Estimates for ideal, clean interfaces

| Formula | Method | Remark | Work of separation [J m-2] |
|---|---|---|---|
| anosovite-type Ta3N5(110)/orthorhombic GdScO3(110) | ML-estimated r2SCAN+rVV10 | - | 1.87 |
| P6/mmm ScB2(10-11) on P42/mnm CoGa3(001) | ML-estimated r2SCAN+rVV10 | - | 2.98 |
| hexagonal TaSi2(0001)/rhombohedral RbTbSe2(10-11) | ML-estimated r2SCAN+rVV10 | this method failed a lab check: work of separation | 0.79 |
| cubic RhSi(100)/orthorhombic PtO2(010) | ML-estimated r2SCAN+rVV10 | this method failed a lab check: work of separation | 2.89 |
| hexagonal Zr5Si3(10-11)/face-centered cubic Au(110) | ML-estimated r2SCAN+rVV10 | - | 3.59 |
| NaCl-type HgPo(110)/cubic ThN(110) | ML-estimated r2SCAN+rVV10 | - | 1.97 |
| tetragonal Zr3Te(110)/CsCl-type TiRe(100) | ML-estimated r2SCAN+rVV10 | - | 5.37 |
| chalcopyrite AgGaTe2(101)/cubic ScAuSn(110) | ML-estimated r2SCAN+rVV10 | - | 1.39 |
| rhombohedral Ti5Al2C3(0001)/orthorhombic perovskite YScO3(001) | ML-estimated r2SCAN+rVV10 | this method failed a lab check: work of separation | 2.56 |
| TiSi2(010) (Fddd)/orthorhombic SrCaSi(001) | ML-estimated r2SCAN+rVV10 | this method failed a lab check: work of separation | 1.89 |
| I4/mcm V5Si3(101) on Im-3m Ta(111) | ML-estimated r2SCAN+rVV10 | - | 4.62 |
| anti-ThCr2Si2-type La2BiO2(103)/tetragonal WB(001) | ML-estimated r2SCAN+rVV10 | - | 1.59 |